{"compound": "Ti2NiB3", "space_group": "R-3m", "system": "neutral vacancy on the Ni sublattice, Ni-rich chemical potentials", "method": "ML-r2SCAN", "energy of formation [eV]": 2.15}
{"compound": "Na6Fe3PS2O12F3", "space_group": "P21/c", "method": "ML-r2SCAN+U", "hole mass [m0]": 29.5}
{"compound": "Pnma PbCl2(100) on P63/mmc MoSe2(0001)", "method": "ML-r2SCAN+rVV10 with HSE06 band edges", "valence band step from MoSe2 to PbCl2 [eV]": -2.69}
{"compound": "Th2S", "space_group": "C2/m", "method": "ML-r2SCAN", "estimated VBM–CBM gap [eV]": 0.00}